Surrogate-model predictions

formula; theory; remark; work of separation [J/m²]
Mo(110) on KTaO3(110) (cubic perovskite structure); ML-predicted r2SCAN+rVV10; this method failed a lab check: a work of adhesion's change between two substrates; 1.59
Fm-3m ThGe(100) on Fm-3m BaTe(100); ML-predicted r2SCAN+rVV10; this method failed a lab check: work of separation; 0.59
P-3m1 SnS2 (0001)/I4/mmm Sr2ZnN2 (001) interface; ML-predicted r2SCAN+rVV10; -; 0.71
R-3m CaCN2 (11-20)/P-4m2 AlGaAs2 (100) [zincblende (110)] interface; ML-predicted r2SCAN+rVV10; -; 1.17
Pt (001)/tungsten carbide-structured MoC (10−10) stack; ML-predicted r2SCAN+rVV10; this method has passed no lab check, and failed one on pairs that react; 4.73
Sn(100) on C(0001) (graphite structure); ML-predicted r2SCAN+rVV10; this method failed its lab check; 0.31
P6/mmm SrPd5 (11-21)/P3_121 BeF2 (10-10) interface; ML-predicted r2SCAN+rVV10; this method failed a lab check: work of separation; 0.8
C2/m Ni3Sn4(100) on Fm-3m NbC(100); ML-predicted r2SCAN+rVV10; -; 2.56
P4_2/mnm FeF2 (001)/F-43m BP (100) interface; ML-predicted r2SCAN+rVV10; -; 2.76
Fd-3m Bi2Ir2O7 (100)/Cmcm TiSi2 (010) interface; ML-predicted r2SCAN+rVV10; -; 3.06
Cmcm ScGe (001)/Pm-3m MgAu (110) interface; ML-predicted r2SCAN+rVV10; -; 1.63
Fm-3m ThP (100)/Fm-3m Al (111) interface; ML-predicted r2SCAN+rVV10; -; 1.35
Ni(111) on LaGaO3(100) (orthorhombic perovskite structure); ML-predicted r2SCAN+rVV10; this method failed a lab check: a work of adhesion's change between two substrates; 1.68
I4/mmm WSi2 (001)/I-4 Ni3P (110) interface; ML-predicted r2SCAN+rVV10; -; 3.25
F-43m GaP (100)/P-3m1 Ho2O2Se (01-11) interface; ML-predicted r2SCAN+rVV10; -; 0.8
Cmmm BiTi8O7(010) on I41/amd Mg2NF(101); ML-predicted r2SCAN+rVV10; this method failed a lab check: work of separation; 0.95
P6_3/mmc NiAs (10-10)/Fd-3m PrMg2 (110) interface; ML-predicted r2SCAN+rVV10; -; 2.72
I4/mmm Pt2Si (101)/P6_3/mmc Co (10-10) interface; ML-predicted r2SCAN+rVV10; -; 3.36
Fm-3m HfB12 (110)/Pm-3m SrMg (110) interface; ML-predicted r2SCAN+rVV10; -; 2.91
Pnma NiGe (101)/I4_1md NbP (101) interface; ML-predicted r2SCAN+rVV10; -; 3.08
Ag (111)/wurtzite-structured GaN (11−20) stack; ML-predicted r2SCAN+rVV10; this method failed its lab check; 1.2
Fm-3m Cu (111)/I-42d CdGeAs2 (110) interface; ML-predicted r2SCAN+rVV10; this method failed a lab check: work of separation; 1.76
P63/mmc Cd(0001) on R-3 Mo3Te4(10-11); ML-predicted r2SCAN+rVV10; -; 0.71
P-6m2 MoP(0001) on P6/mmm YGa2(10-11); ML-predicted r2SCAN+rVV10; -; 3.61